Surrogate-model predictions

Crystal, Space group, System, Functional, Result
monoclinic HfO2, P21/c, 1NN complex of substitutional Sc on the Hf site with N substituting for O, surrogate HSE06, neutral binding energy 1.64 eV
θ-Al2O3, C2/m, B on Al's site next to a vacancy of O, estimated HSE06, binding energy (positive if they attract) (B_Al(0) + v_O(+2) → B_Al–v_O(+2)) 1.34 eV
"hafnon, HfSiO4", -, Fe substituting for Hf beside F on the O site, surrogate HSE06, energy released by the reaction F_O(+1) + Fe_Hf(-1) → F_O–Fe_Hf(0) 0.74 eV
α-quartz SiO2, P3221, C on O's site next to Fe on Si's site, ML-estimated HSE06, stabilization energy of the pair in C_O(+2) + Fe_Si(0) → C_O–Fe_Si(+2) 3.44 eV
3C-SiC, -, nearest-neighbor pair of chlorine at a carbon site and carbon in place of one silicon atom, surrogate HSE06, binding energy for C_Si(0) + Cl_C(+2) → C_Si–Cl_C(+2) 2.16 eV
zinc-blende InP, F-43m, Fe on In's site next to Ga on In's site, estimated HSE06, charge-neutral pair binding energy -0.02 eV
diamond cubic Si, Fd-3m, Na at an interstitial site and N occupying one Si site side by side, ML-estimated HSE06, binding energy associated with N_Si(0) + Na_i(+1) → N_Si–Na_i(+1) 0.31 eV
monoclinic ZrO2, -, complex of a Na interstitial and an O interstitial, estimated HSE06, association energy for Na_i(+1) + O_i(-2) → Na_i–O_i(-1) 0.83 eV
HfZrO4, Pc, "nearest-neighbour configuration of a single Mn atom replacing Zr and substitutional Ag on the Zr site, an ordered alloy", estimated HSE06, energy gain upon Ag_Zr(0) + Mn_Zr(+1) → Ag_Zr–Mn_Zr(+1) 0.57 eV
bixbyite In2O3, Ia-3, Hf on the In sublattice paired with an extra Mn atom between lattice sites at nearest-neighbour distance, surrogate HSE06, pair binding energy at total charge +2 -0.29 eV
wurtzite GaN, -, Al on Ga's site next to N on Ga's site, ML-HSE06, charge-neutral pair binding energy 0.21 eV
wurtzite AlN, P6_3mc, vanadium in an interstitial position complexed with N-site Si, ML-predicted HSE06, binding energy of the complex (energy released on pairing) for E_F at the CBM 0.68 eV
zinc-blende GaAs, F-43m, Cu on Ga's site next to Lu on Ga's site, ML-predicted HSE06, "energy lowering upon pairing, Cu_Ga(-2) + Lu_Ga(0) → Cu_Ga–Lu_Ga(-2) 0.06 eV"
zinc-blende ZnS, F-43m, N_S-O_S pair, ML-estimated HSE06, binding energy (positive if they attract) (between neutral defects) 0.43 eV
β-Si3N4, -, interstitial vanadium neighboring a Hf-on-Si substitution, surrogate HSE06, "association energy (Fermi level at the valence band maximum, positive = bound) 0.34 eV"
ZrSiO4, I41/amd, As-on-O substitution paired with an extra Mn atom between lattice sites at nearest-neighbour distance, ML-predicted HSE06, binding energy (positive if they attract) (As_O(+5) + Mn_i(+3) → As_O–Mn_i(+8)) -2.64 eV
germanium, -, N on Ge's site next to interstitial C, surrogate HSE06, energy released by the reaction N_Ge(+1) + C_i(0) → N_Ge–C_i(+1) 2.54 eV
cubic BAs, F-43m, "complex of Mg at a B site and an extra, interstitial H atom", estimated HSE06, charge-neutral pair binding energy 1.93 eV
zinc-blende GaSb, F-43m, 1NN complex of Y occupying one Ga site with a vacant Ga site, ML-estimated HSE06, charge-neutral pair binding energy 0.42 eV
CuAu-type InGaAs2, -, "complex of Ba in place of one In atom and Sr substituting for Ga, an ordered alloy", estimated HSE06, pair binding energy at total charge 0 0.41 eV
fluorite CaF2, -, As at a site normally held by Ca in the first coordination shell of a single Mo atom replacing Ca, ML-estimated HSE06, pair binding energy (As_Ca(-1) + Mo_Ca(0) → As_Ca–Mo_Ca(-1)) 1.37 eV